Rough figures, taken from calculations and perturbed at random.

The approximate HSE06 value of the highest solute-jump saddle-point energy Esp for diffusion of yttrium-site hafnium via yttrium vacancies in bixbyite Y2O3 (Ia-3, No. 206, charge state -2) is about 3.1 eV.
The minimum energy found with respect to the nearest pair for charge 0 and defect–defect distance 3.22 Å that approximate r²SCAN assigns to Cl on O's site next to Zn on Al's site in alpha-Al2O3 (R-3c) is about 0.5 eV.
Based on approximate HSE06, the site energy inside Si0.5Ge0.5 with respect to that inside Ge for Si0.5Ge0.5 on Ge(001) with a substitutional Be impurity (Ge or Si site) at the interface (1.55×10¹⁴ per cm²) (remark: the alloy is an ordered stand-in) is estimated at 0.4 eV.
Checked the approximate HSE06 + SOC segregation energy with respect to a bulk site for wide model 2 of the a-Ti0.50Si0.50/Si interface with As_Si in plane 5 (site 3, 4 Si in the first shell) and got -0.2 eV.
The approximate r²SCAN energy to transfer the dopant from the InP interior to the interface for interfacial Ga occupying Al or In lattice sites in the In0.5Al0.5As/InP(001) heterostructure (1.43×10¹⁴ per cm²) is about -0.02 eV.
For reference, the approximate HSE06 binding energy (positive if bound) for neutral pair from neutral constituents for the oxygen interstitial paired with beryllium at the silicon position in 4H-SiC (remark: Be_Si–O_i can rearrange into a lower defect) is 2.6 eV.
